Estimated by a model fitted to DFT

Q: What does ML-estimated HSE06 give for the Li-vacancy pair (Li_Al–V_O) in α-alumina (remark: shallow levels aren't counted)?
A: The (0/-1) charge transition level above the VBM is 4.63 eV.

Task: estimate the ML-estimated HSE06 result for Si on O's site next to Sr on Hf's site in monoclinic HfO2 (P21/c).
Answer: binding energy of the complex (Fermi level at the host's own trapped hole's level, > 0 is attractive) 0.62 eV